Machine-learning estimates (not calculations)

Ca2NiRuSn4 (Amm2, orthorhombic) / ML-DFT (r2SCAN) / C66 74 GPa
CuAl3Te5 (P1), (101) surface / ML-r2SCAN+rVV10 / direction-averaged surface stress (tensile positive) 0.2 N/m
WB2/AlGaN2(10-10) / ML-r2SCAN with HSE06 band edges (remark: this method failed a lab check) / Schottky barrier height for holes 2.7 eV
Sr2BaGe2O7 (P-421m, tetragonal) / ML-DFT (r2SCAN) / maximum longitudinal phonon frequency at the Gamma point 839 1/cm
SrCuPaSe3 (C2/m, monoclinic) / ML-DFT (r2SCAN) / calculated density 6.8 g/cm^3
Mg3Fe10Ni4Sb3Ir3 (C2/m, monoclinic) / ML-DFT (r2SCAN) / ρ0λ along the best axis 15 ×10⁻¹⁶ Ω m²
MgInTlF6 (P312) / ML-DFT (r2SCAN) / longitudinal g_max 30 mV m/N
LiHg3Sc2S8 (Imm2, orthorhombic) / ML-DFT (r2SCAN) / vibrational free energy F_vib at T = 100 K 29 meV atom⁻¹